Estimated by a model fitted to DFT

With surrogate r2SCAN+rVV10, we obtain for P63/mmc TiSe(10-10) on I4/mcm W5Si3(100) a work of interfacial separation of 1.46 J/m2.
Calculations on cubic GeTe(100)/RbBr(100) with surrogate r2SCAN+rVV10 yield a work of interfacial separation of 0.19 J/m2.
With surrogate r2SCAN+rVV10, we obtain for R-3m Y2C(0001) on R-3m Sr2NI(0001) (remark: this method failed a lab check: work of separation) a work of interfacial separation of 0.47 J/m2.
Calculations on P63/mmc Ru(0001) on Fm-3m Li2Se(111) with surrogate r2SCAN+rVV10 (remark: this method failed a lab check: work of separation) yield a work of interfacial separation of 1.05 J/m2.
Calculations on hexagonal La(0001)/ThS2(011) with surrogate r2SCAN+rVV10 (remark: this method failed a lab check: work of separation) yield a work of interfacial separation of 1.66 J/m2.
Calculations on BaCO3(100)/YCrO3(110) with surrogate r2SCAN+rVV10 yield a work of interfacial separation of 1.16 J/m2.
Calculations on P63/mmc Er(10-10) on P21/m MoTe2(001) with surrogate r2SCAN+rVV10 yield a work of interfacial separation of 1.92 J/m2.
With surrogate r2SCAN+rVV10, we obtain for NbRu(111)/InTe(110) a work of interfacial separation of 2.65 J/m2.
With surrogate r2SCAN+rVV10, we obtain for TaN(10-11) [P-6m2]/BaGeO3(001) (remark: this method failed a lab check: work of separation) a work of interfacial separation of 1.51 J/m2.
Calculations on VC(001) with a Co(0001) overlayer with surrogate r2SCAN+rVV10 (remark: this method has passed no lab check, and failed one on pairs that react) yield a work of separation (WoS) of 3.45 J/m2.
Calculations on Fm-3m Rb2O(111) on P4/nmm AgLaOS(102) with surrogate r2SCAN+rVV10 yield a work of interfacial separation of 0.51 J/m2.
Calculations on HoHg(110)/TiSi(001) with surrogate r2SCAN+rVV10 yield a work of interfacial separation of 2.32 J/m2.
Calculations on Ti6O(10-10)/InBi(001) with surrogate r2SCAN+rVV10 yield a work of interfacial separation of 2.5 J/m2.
Calculations on Cmcm DyCl3(010) on P21/m Bi2In4S9(100) with surrogate r2SCAN+rVV10 yield a work of interfacial separation of 0.19 J/m2.
With surrogate r2SCAN+rVV10, we obtain for P4/mmm TiAlN2(001) [rock salt (100)] on P42/mnm CoGa3(001) a work of interfacial separation of 2.49 J/m2.
Calculations on TiW(111) [bcc (111)]/YOF(0001) with surrogate r2SCAN+rVV10 (remark: this method failed a lab check: work of separation) yield a work of interfacial separation of 1.19 J/m2.